Th2Ta2O9 in C2221 / ML-DFT (r2SCAN) (remark: without LO-TO splitting) / highest phonon wavenumber at q = 0 (without LO–TO splitting) 856 cm-1